Surrogate-model predictions

Calculations on the P-Ni pair (P_As–Ni_i) in cubic GaAs with ML-predicted HSE06 hybrid DFT (remark: shallow levels aren't counted) yield a transition level above valence band (+1/0) of 0.16 eV. Calculations on the Cl-Mg pair (ClO–MgSi) in sinoite (Si2N2O) with ML-HSE06 hybrid DFT (remark: shallow levels aren't counted) yield a transition level above valence band (+1/0) of 0.96 eV. With estimated HSE06 hybrid DFT, we obtain for the C-vacancy pair (CO–VTi) in rutile TiO2 [P4_2/mnm, no. 136] (remark: shallow levels aren't counted) a transition level above valence band (0/-2) of 3.18 eV. Calculations on the Sr-Sr pair (SrB–SrB) in cubic BAs with ML-predicted HSE06 hybrid DFT (remark: shallow levels aren't counted) yield a transition level above valence band (-1/-2) of 1.47 eV. With ML-HSE06 hybrid DFT, we obtain for the N-Y pair (NO–YMg) in B1 MgO (remark: shallow levels aren't counted) a transition level above valence band (+2/+1) of 0.5 eV. With ML-HSE06 hybrid DFT, we obtain for N on S's site next to Zr on Mo's site in 2H-MoS2 [P63/mmc] (remark: shallow levels aren't counted) a transition level above valence band (-2/-3) of 1.27 eV. Calculations on Ca on Hf's site next to Mg on Zr's site in HfZrO4 [Pc] (an ordered alloy) with estimated HSE06 hybrid DFT (remark: shallow levels aren't counted) yield a transition level above valence band (-2/-4) of 1.79 eV. With ML-HSE06 hybrid DFT, we obtain for the Si-O pair (Si_In–O_i) in monoclinic InGaZnO4 [P2/m, no. 10] (chemically ordered alloy) (remark: shallow levels aren't counted) a transition level above valence band (+2/+1) of 0.33 eV.